Rough figures, taken from calculations and perturbed at random.

Going by approximate r2SCAN+rVV10, the ideal work of separation for a film of V(110) on Hf-ended SrHfO3(101) (orthorhombic perovskite structure) (remark: this method failed a lab check: a work of adhesion's change between two substrates) should be about 1.96 J/m2.
Here the ideal work of separation for BaS(100) (Fm-3m) grown on LiCl(100) (Fm-3m) is given by approximate r2SCAN+rVV10 as 0.23 J/m2.
The ideal work of separation for a film of Mo(110) on Al2O3(01−12) (corundum structure) (remark: this method failed a lab check: a work of adhesion's change between two substrates), according to approximate r2SCAN+rVV10, is about 1.71 J/m2.
The approximate r2SCAN+rVV10 result for the ideal work of separation of TiN(001) on IrSi(010) (MnP structure) is about 1.50 J/m2.
Evaluating the ideal work of separation for a film of Mo(110) on ZnTiO3(0001) (ilmenite structure) (remark: this method failed a lab check: a work of adhesion's change between two substrates) with approximate r2SCAN+rVV10 gives 1.86 J/m2.
Within approximate r2SCAN+rVV10, the ideal work of separation for TiPtSn(110) (F-43m) grown on RbHoSe2(10-14) (R-3m) comes to about 0.9 J/m2.
For a film of Sn(100) on VN(110) (rock salt structure), we find the approximate r2SCAN+rVV10 ideal work of separation to be 1.82 J/m2.
Density functional theory with approximate r2SCAN+rVV10 puts the ideal work of separation for Si3N4(10-10) (P31c) grown on AlAs(110) (F-43m) at 2.12 J/m2.
Estimated ideal work of separation for TaSb2(10-1) (C2/m) grown on GeTe(11-20) (R3m) (remark: this method failed a lab check: work of separation) (approximate r2SCAN+rVV10): 0.89 J/m2.
For reference, the approximate r2SCAN+rVV10 ideal work of separation for Ca3PN(110) (Pm-3m) grown on ZrOS(110) (P2_13) is 1.18 J/m2.
The approximate r2SCAN+rVV10 functional places the ideal work of separation for CuAl2(211) (I4/mcm) grown on Fe(110) (Im-3m) at 4.4 J/m2.
[approximate r2SCAN+rVV10] The ideal work of separation for P63/mmc V2GaC(0001) on I41/amd YPO4(110) (remark: this method failed a lab check: work of separation) is about 1.6 J/m2.
